Surrogate-model predictions

* HfO2 (space group P21/c), Bi migration by the interstitial mechanism, monoclinic, charge +3: ML-predicted r2SCAN rate-limiting migration barrier 2.26 eV
* ZnSe (space group F-43m), Ta on interstitial sites [+3], zinc-blende: ML-r2SCAN rate-limiting migration barrier 1.32 eV
* LaAlO3, diffusing Ni interstitials in the 0 charge state, rhombohedral: estimated r2SCAN hopping barrier for long-range diffusion 1.23 eV
* rock-salt MgO, As interstitial in charge state +1: ML-estimated r2SCAN migration energy 0.86 eV
* rutile SnO2, +3 state of Fe in interstitial configuration: ML-estimated r2SCAN migration barrier 0.55 eV
* TaN, Mn_N-V_N pair, WC-type: ML-predicted r2SCAN hopping barrier for long-range diffusion 4.8 eV
* bixbyite Sc2O3, interstitial Ge atoms with charge +4: ML-HSE06 migration barrier 2.15 eV
* Al2O3, Na_Al bound to a nearest-neighbour Al vacancy, q = -5, corundum: estimated HSE06 energy barrier for diffusion (excluding formation) 2.42 eV
* hcp Co, Se on Co moving with a neighbouring V_Co: surrogate r2SCAN kinetic barrier to long-range diffusion 0.87 eV
* Si, Zr(i) with charge +4, diamond-cubic: surrogate HSE06 energy barrier for diffusion (excluding formation) 1.67 eV
* BeO, interstitial N atom in charge state +3, wurtzite: ML-predicted r2SCAN rate-limiting migration barrier 2.36 eV
* Cu2O, +1 state of Ru_int, cuprite: estimated r2SCAN migration barrier 0.88 eV
* In2O3, W interstitial carrying total charge +6, bixbyite: estimated r2SCAN migration enthalpy 1.99 eV
* SiC (space group F-43m), Ta interstitial with charge +2, 3C: surrogate HSE06 diffusion barrier 2.01 eV
* La2O3, mobile interstitial P with charge +1, hexagonal: surrogate r2SCAN activation energy for migration 1.21 eV
* HfSiO4 (space group I41/amd), vacancy-mediated As diffusion, zircon-type, on O's site, paired with a vacancy of O, charge -1: estimated HSE06 energy barrier for diffusion (excluding formation) 4.14 eV
* LiTaO3 (space group R3c), Co in interstitial configuration with charge +3, rhombohedral: ML-r2SCAN diffusion barrier 2.15 eV
* SnO (space group P4/nmm), migration of interstitial Ti, tetragonal, charge +2: estimated r2SCAN activation energy for migration 0.97 eV
* ZrO2, Ga interstitial in charge state +3, tetragonal: ML-estimated r2SCAN long-range migration barrier 2.04 eV
* ZnTe, Fe_int in the 0 charge state, zinc-blende: estimated r2SCAN long-range migration barrier 0.51 eV
* rutile TiO2, diffusing W interstitials in charge state +2: surrogate r2SCAN migration barrier 1.76 eV
* YF3 (space group Pnma), Au(i)^+1, orthorhombic: estimated HSE06 migration barrier 1.17 eV
* hcp Ru, Ru-site Sr with an adjacent Ru vacancy: estimated r2SCAN migration barrier 2.8 eV
* germanium, substitutional Cl on the Ge sublattice diffusing with a Ge vacancy carrying total charge 0: estimated r2SCAN migration barrier 1.57 eV
* InP (space group F-43m), Ge migration by the interstitial mechanism, zinc-blende, charge 0: ML-r2SCAN energy barrier for diffusion (excluding formation) 0.85 eV
* C (space group Fd-3m), chlorine hopping via vacancies, diamond-cubic, on C's site, paired with a vacancy of C, charge 0: surrogate HSE06 rate-limiting migration barrier 6.64 eV
* YOF (space group R-3m), Cr migration by the interstitial mechanism, rhombohedral, charge +2: ML-estimated r2SCAN long-range migration barrier 2 eV
* InGaAs2 (space group P-4m2), mobile interstitial Li in the +1 charge state, ordered zinc-blende: surrogate r2SCAN activation energy for migration 0.47 eV
* GaN, interstitial Nb atom in the 0 charge state, wurtzite: ML-r2SCAN migration energy 1.69 eV
* SrTiO3, substitutional I on the O sublattice diffusing with a O vacancy [+1], tetragonal: surrogate HSE06 kinetic barrier to long-range diffusion 2.29 eV
* BAs (space group F-43m), Ni migration by the interstitial mechanism, zinc-blende, charge +2: estimated r2SCAN migration enthalpy 1.76 eV
* SiO2 (space group P3221), vacancy-mediated selenium diffusion, α-quartz, on O's site, paired with a vacancy of O, charge -2: ML-predicted r2SCAN migration enthalpy 4.93 eV